Estimates, from a fitted model

For the model, ordered Ba0.5Sr0.5Li gets an ML-estimated thermal conductivity of 4.3 W/m·K.
The ML-estimated θ_D associated with Ga8BPt4 is 245 K.
yeah Pr2Ir4O11 has an ML-estimated direct gap of 0.18 electronvolts
This thesis concerns InSiS3, which has an ML-estimated energy gap of 2.6 electron-volts.
By comparison, the ML-estimated volume per atom of SmZnCo5O10 (No. 14) is 9.5 Å³.
Thanks — so Nb4C3 has an ML-estimated incompressibility of 250 gigapascals, right?
The ML-estimated Young's modulus of TmP6 at room temperature is 110 GPa.
Here, BaNi2Se3 has an ML-estimated forbidden gap of 0.01 eV.
The ML-estimated relative permittivity of magnesium orthoarsenate, for what it's worth, is 6.4.
The ML-estimated bandgap of Au0.6As0.4B2 is 1.78 eV.
Under ambient conditions, trifluorophosphine has an ML-estimated high-frequency dielectric constant of 1.98.
As a reference point, GeC1.017B0.0148O0.0001 has an ML-estimated incompressibility of 235 GPa.